{"compound": "ZrZn2Ga intermetallic", "space_group": "P4/mmm, #123", "method": "ML-DFT (r2SCAN)", "shear modulus [GPa]": 76}
{"compound": "R-3m KYS2(0001)/F-43m BP(111)B interface", "method": "ML-r²SCAN+rVV10 with HSE06 band edges", "valence band offset Ev(film) − Ev(substrate) [eV]": 0.21}